FeSi-type CoSi(110) covered by Ag(111); ML-r²SCAN+rVV10 (remark: this method failed a lab check); work of separation 2.1 J m-2
Ti2MgO4 (P4_1); ML-r²SCAN+U; effective mass of a hole (m*h) 11 m₀